# ML estimates for known or invented materials (not calculations)

ML-r2SCAN+rVV10 gives spinel ZnRh2O4(111) deposited on cubic Si(100) (remark: this method failed a lab check) a work of separation of 3.34 J/m². ML-HSE06 + spin-orbit coupling gives In0.3125Al0.6875As0.3125P0.6875/AlP0.75Sb0.25 on GaAs(110) (remark: this method failed a lab check) an electron barrier from the first layer into the second of -0.16 eV. ML-r²SCAN gives the (11-20) surface plane of SrHfO3 [R-3c] a surface energy of 1.43 J/m2. ML-r2SCAN+rVV10 predicts that C4H10I3NOPb [P212121] has an estimated band gap of 3.13 eV.